Machine-learning estimates, not calculations

NiSb2(010) deposited on LaMg3(100) by surrogate r2SCAN+rVV10 -> work of separation 2.19 J m-2
Fm-3m PaN(100) on Pbcn Mo2C(111) by surrogate r2SCAN+rVV10 -> work of separation 3.55 J m-2
Im-3m Na(110) on Fm-3m CdF2(110) by surrogate r2SCAN+rVV10 (remark: this method failed a lab check: work of separation) -> work of separation 1.6 J m-2
NbAs2(001) deposited on Si(110) by surrogate r2SCAN+rVV10 (remark: this method failed a lab check: work of separation) -> work of separation 2.78 J m-2
Fm-3m TbTe(100) on P4/mmm TaRu(101) by surrogate r2SCAN+rVV10 -> work of separation 2.01 J m-2
MgAu(110) deposited on YCuS2(100) by surrogate r2SCAN+rVV10 (remark: this method failed a lab check: work of separation) -> work of separation 0.8 J m-2
P213 PtAl(100) on Fm-3m ScSe(100) by surrogate r2SCAN+rVV10 -> work of separation 1.64 J m-2
AgMg(110) on PbO(001) (litharge structure) by surrogate r2SCAN+rVV10 (remark: this method failed a lab check: a work of adhesion's change between two substrates) -> work of separation 0.46 J m-2
ZnO2H2(001) deposited on PdS2(001) by surrogate r2SCAN+rVV10 -> work of separation 0.31 J m-2
Cmcm Hf3AlN(021) on P-3m1 SrMg2N2(0001) by surrogate r2SCAN+rVV10 (remark: this method failed a lab check: work of separation) -> work of separation 2.08 J m-2
Cmcm BaPd(111) on P63/mmc GaS(0001) by surrogate r2SCAN+rVV10 (remark: this method failed a lab check: work of separation) -> work of separation 0.62 J m-2
P4/mmm SrNb4O6(001) on I4/mcm TiSb2(110) by surrogate r2SCAN+rVV10 -> work of separation 1.28 J m-2
SrZn2As2(10-11) deposited on triclinic HfZrO4(101) [baddeleyite (-101)] by surrogate r2SCAN+rVV10 -> work of separation 1.02 J m-2
Al(100) deposited on ZrN(100) by surrogate r2SCAN+rVV10 -> work of separation 1.7 J m-2
ZrS3(001) deposited on Li3P(0001) by surrogate r2SCAN+rVV10 -> work of separation 0.45 J m-2
ZrMo2O8(001) deposited on SrTiO3(100) by surrogate r2SCAN+rVV10 -> work of separation 1.08 J m-2